Formula; Symmetry; Method; Interband ε2 (5 eV)
BaNb₂Al₄CuNiOs; P6̄m2, No. 187; ML-r2SCAN meta-GGA; 8.00
MnRu₄Ga₃; I4/mmm, No. 139; ML-r2SCAN meta-GGA; 7.47
ZrIr₂Zn; P6₃mc, No. 186; ML-r2SCAN meta-GGA; 11.7
CuIn5; P4/mmm; ML-r2SCAN meta-GGA; 1.44
Hf2AlGe4; P-4m2; ML-r2SCAN meta-GGA; 13.1
Cu₂Sn₃Zn₇; P2/m, No. 10; ML-r2SCAN meta-GGA; 3.69
YCd₂; I4/mmm, No. 139; ML-r2SCAN meta-GGA; 6.05
NiCuGa6; P4/mmm; ML-r2SCAN meta-GGA; 6.12
Sc₄Pd₃Zn; P4/mmm, No. 123; ML-r2SCAN meta-GGA; 12.1
Hf4Mn3In2Ag3; C2; ML-r2SCAN meta-GGA; 8.42
Y₈MnP₄S₃; R3̄m, No. 166; ML-r2SCAN meta-GGA; 7.19
LaMn₂Ag; P4/mmm, No. 123; ML-r2SCAN meta-GGA; 5.62
Sr3Ni4SnIr4; R3m; ML-r2SCAN meta-GGA; 5.64
SrPd₂Cu; P6₃/mmc, No. 194; ML-r2SCAN meta-GGA; 4.25
Nb4AlC2Zn; P-6m2; ML-r2SCAN meta-GGA; 10.9
pentacopper silicide; P1, No. 1; ML-r2SCAN meta-GGA; 7.23